{"compound": "TaN(110) contact to MoSe₂ monolayer", "method": "ML-r2SCAN+rVV10 with HSE06 band edges", "remark": "this method failed a lab check", "electron barrier [eV]": 0.57}
{"compound": "Tl(101̄0) contact to Bi₂Te₃ monolayer", "method": "ML-r2SCAN+rVV10 with HSE06 band edges", "remark": "this method failed a lab check", "electron barrier [eV]": -0.81}
{"compound": "Tl(101̄0) contact to WSSe monolayer (Se side down)", "method": "ML-r2SCAN+rVV10 with HSE06 band edges", "remark": "this method failed a lab check", "electron barrier [eV]": 0.59}
{"compound": "Ti₂CCl₂ contact to WS₂ monolayer", "method": "ML-r2SCAN+rVV10 with HSE06 band edges", "remark": "this method failed a lab check", "electron barrier [eV]": 0.94}
{"compound": "In(101) contact to BiOBr monolayer", "method": "ML-r2SCAN+rVV10 with HSE06 band edges", "remark": "this method failed a lab check", "electron barrier [eV]": -0.40}
{"compound": "Fe(110) contact to PtS₂ monolayer", "method": "ML-r2SCAN+rVV10 with HSE06 band edges", "remark": "this method failed a lab check", "electron barrier [eV]": 1.30}
{"compound": "Cr(110) contact to SnO monolayer", "method": "ML-r2SCAN+rVV10 with HSE06 band edges", "remark": "this method failed a lab check", "electron barrier [eV]": 1.68}
{"compound": "Hf(0001) contact to MoSe₂ monolayer", "method": "ML-r2SCAN+rVV10 with HSE06 band edges", "remark": "this method failed a lab check", "electron barrier [eV]": 0.76}
{"compound": "Re(0001) contact to ZrS₃ monolayer", "method": "ML-r2SCAN+rVV10 with HSE06 band edges", "remark": "this method failed a lab check", "electron barrier [eV]": 0.08}
{"compound": "Mg(0001) contact to MoSSe monolayer (Se side down)", "method": "ML-r2SCAN+rVV10 with HSE06 band edges", "remark": "this method failed a lab check", "electron barrier [eV]": 0.59}
{"compound": "monolayer Bi2Te3 on Mg(0001)", "method": "ML-r2SCAN+rVV10 with HSE06 band edges", "remark": "this method failed a lab check", "electron barrier [eV]": -0.89}
{"compound": "monolayer PtSe2 on PtTe", "method": "ML-r2SCAN+rVV10 with HSE06 band edges", "remark": "this method failed a lab check", "electron barrier [eV]": 0.84}
{"compound": "As(0001) contact to SnO monolayer", "method": "ML-r2SCAN+rVV10 with HSE06 band edges", "remark": "this method failed a lab check", "electron barrier [eV]": 2.04}
{"compound": "Ca₂N contact to GaS monolayer", "method": "ML-r2SCAN+rVV10 with HSE06 band edges", "remark": "this method failed a lab check", "electron barrier [eV]": 0.34}
{"compound": "monolayer MoSi2N4 on TiTe2", "method": "ML-r2SCAN+rVV10 with HSE06 band edges", "remark": "this method failed a lab check", "electron barrier [eV]": 1.36}
{"compound": "monolayer SnS on Tl(0001)", "method": "ML-r2SCAN+rVV10 with HSE06 band edges", "remark": "this method failed a lab check", "electron barrier [eV]": 0.63}
{"compound": "IrTe₂ contact to BiOBr monolayer", "method": "ML-r2SCAN+rVV10 with HSE06 band edges", "remark": "this method failed a lab check", "electron barrier [eV]": 0.17}
{"compound": "Pt(110) contact to GeSe monolayer", "method": "ML-r2SCAN+rVV10 with HSE06 band edges", "remark": "this method failed a lab check", "electron barrier [eV]": 0.90}
{"compound": "HfN(100) contact to PtTe₂ monolayer", "method": "ML-r2SCAN+rVV10 with HSE06 band edges", "remark": "this method failed a lab check", "electron barrier [eV]": 0.69}
{"compound": "monolayer GeS on Mo(110)", "method": "ML-r2SCAN+rVV10 with HSE06 band edges", "remark": "this method failed a lab check", "electron barrier [eV]": 1.04}
{"compound": "monolayer WS2 on Zr(0001)", "method": "ML-r2SCAN+rVV10 with HSE06 band edges", "remark": "this method failed a lab check", "electron barrier [eV]": 0.76}
{"compound": "HfN(100) contact to WSi₂N₄ monolayer", "method": "ML-r2SCAN+rVV10 with HSE06 band edges", "remark": "this method failed a lab check", "electron barrier [eV]": -0.02}
{"compound": "As(0001) contact to GaS monolayer", "method": "ML-r2SCAN+rVV10 with HSE06 band edges", "remark": "this method failed a lab check", "electron barrier [eV]": 0.76}
{"compound": "Tl(101̄0) contact to HfSe₂ monolayer", "method": "ML-r2SCAN+rVV10 with HSE06 band edges", "remark": "this method failed a lab check", "electron barrier [eV]": 0.18}
{"compound": "monolayer α-In2Se3 (tetrahedral In down) on Nb(110)", "method": "ML-r2SCAN+rVV10 with HSE06 band edges", "remark": "this method failed a lab check", "electron barrier [eV]": 0.49}
{"compound": "Au(100) contact to WSe₂ monolayer", "method": "ML-r2SCAN+rVV10 with HSE06 band edges", "remark": "this method failed a lab check", "electron barrier [eV]": 0.93}
{"compound": "TaS₂ contact to MoS₂ monolayer", "method": "ML-r2SCAN+rVV10 with HSE06 band edges", "remark": "this method failed a lab check", "electron barrier [eV]": 1.71}
{"compound": "monolayer HfS2 on Ag(110)", "method": "ML-r2SCAN+rVV10 with HSE06 band edges", "remark": "this method failed a lab check", "electron barrier [eV]": 0.23}
{"compound": "As(011̄2) contact to HfS₂ monolayer", "method": "ML-r2SCAN+rVV10 with HSE06 band edges", "remark": "this method failed a lab check", "electron barrier [eV]": 0.25}
{"compound": "NiTe₂ contact to WSe₂ monolayer", "method": "ML-r2SCAN+rVV10 with HSE06 band edges", "remark": "this method failed a lab check", "electron barrier [eV]": 1.06}
{"compound": "monolayer GaS on HfN(100)", "method": "ML-r2SCAN+rVV10 with HSE06 band edges", "remark": "this method failed a lab check", "electron barrier [eV]": 0.57}
{"compound": "Ti₃C₂Cl₂ contact to WS₂ monolayer", "method": "ML-r2SCAN+rVV10 with HSE06 band edges", "remark": "this method failed a lab check", "electron barrier [eV]": 0.83}